# Surrogate-model predictions (not calculations)

Crystal  Theory  Remark  Young's modulus E [GPa]
amorphous C97Al3 at 2.369 g/cm³  ML-r²SCAN+rVV10  a learned potential made the glass  305
amorphous Ge50Zn26Ga24 oxide  ML-r²SCAN+rVV10  a learned potential made the glass  78
melt-quenched amorphous Y$_{53}$In$_{24}$Ge$_{23}$  ML-r²SCAN+rVV10  a learned potential made the glass  62
glassy Ta$_{2}$O$_{5}$-Ga$_{2}$O$_{3}$-La$_{2}$O$_{3}$ (20 mol% Ga$_{2}$O$_{3}$ and 13 mol% La$_{2}$O$_{3}$, balance Ta$_{2}$O$_{5}$)  ML-r²SCAN+rVV10  a learned potential made the glass  88
amorphous Hf46Si39Co15 oxynitride with 5% N  ML-r²SCAN+rVV10  a learned potential made the glass  107
amorphous Zr89Ti11  ML-r²SCAN  a learned potential made the glass; the modulus is about 15% above a fully relaxed glass's  63
glassy In$_{2}$O$_{3}$-Ga$_{2}$O$_{3}$-HfO$_{2}$-P$_{2}$O$_{5}$ (29.1 mol% HfO$_{2}$, 27.4 mol% Ga$_{2}$O$_{3}$ and 2.6 mol% P$_{2}$O$_{5}$, balance In$_{2}$O$_{3}$)  ML-r²SCAN+rVV10  a learned potential made the glass  112
melt-quenched amorphous Fe$_{57}$Cu$_{26}$P$_{17}$  ML-r²SCAN  a learned potential made the glass; the modulus is about 15% above a fully relaxed glass's  126
amorphous Hf51Ta49 oxynitride with 53% N  ML-r²SCAN+rVV10  a learned potential made the glass  159
amorphous Fe56Si44 oxide  ML-r²SCAN+rVV10  a learned potential made the glass  70
amorphous Hf76Al20Zr4 oxynitride with 17% N  ML-r²SCAN+rVV10  a learned potential made the glass  159
amorphous Al62Zr15La14Si9 oxynitride with 50% N  ML-r²SCAN+rVV10  a learned potential made the glass  150
glassy B$_{2}$O$_{3}$-SiO$_{2}$-K$_{2}$O (30 mol% B$_{2}$O$_{3}$ and 12.9 mol% K$_{2}$O, balance SiO$_{2}$)  ML-r²SCAN+rVV10  a learned potential made the glass  33.4
amorphous Si88Lu12 oxide  ML-r²SCAN+rVV10  a learned potential made the glass  68
amorphous In67B33 oxide  ML-r²SCAN+rVV10  a learned potential made the glass  94
glassy Te$_{41}$P$_{25}$Sb$_{17}$S$_{17}$  ML-r²SCAN+rVV10  a learned potential made the glass  20.6